Estimated by a model fitted to DFT

## AlAs in F-43m, P migration by the vacancy mechanism, zinc-blende, on As's site, paired with a vacancy of As, charge +1
ML-estimated DFT-HSE06 results
migration barrier: 2.51 eV

## GaSb in F-43m, Ni migration by the interstitial mechanism, zinc-blende, charge +1
ML-estimated DFT-r2SCAN results
migration barrier: 0.27 eV